Estimates for ideal, clean interfaces

| Crystal | Functional | Remark | Result |
|---|---|---|---|
| hexagonal Cd(0001) on top of orthorhombic YSi(010) | ML-r²SCAN+rVV10 | - | separation work 1.54 J/m^2 |
| 4H-CdBr2(0001) on top of tetragonal Ba2HfS4(110) | ML-r²SCAN+rVV10 | - | separation work 0.17 J/m^2 |
| Rh(001)/B-terminated MgB2(10−14) interface | ML-r²SCAN+rVV10 | this method has passed no lab check, and failed one on pairs that react | ideal work of separation (W_sep) 4.39 J/m^2 |
| cubic YPt3(100) on top of tetragonal CoPt(101) | ML-r²SCAN+rVV10 | - | separation work 3.43 J/m^2 |
| orthorhombic HfSi2(010) on top of tetragonal BaSe3(100) | ML-r²SCAN+rVV10 | this method failed a lab check: work of separation | separation work 2.55 J/m^2 |
| orthorhombic SrCaSi(101) on top of monoclinic LuNbO4(110) | ML-r²SCAN+rVV10 | - | separation work 1.79 J/m^2 |
| Pt3Sn(111)/ZrC(001) interface | ML-r²SCAN+rVV10 | this method has passed no lab check, and failed one on pairs that react | ideal work of separation (W_sep) 2.59 J/m^2 |
| tetragonal FePt(001) on top of tetragonal PtS(101) | ML-r²SCAN+rVV10 | this method failed a lab check: work of separation | separation work 2.77 J/m^2 |